Estimated by a model fitted to DFT

Within ML-predicted HSE06 hybrid DFT, O$_\text{Si}$-Cl$_\text{Si}$ in beta-CSi is found to have a binding energy (positive if they attract) (Cl_Si(+1) + O_Si(0) → Cl_Si–O_Si(+1)) of 1.6 eV.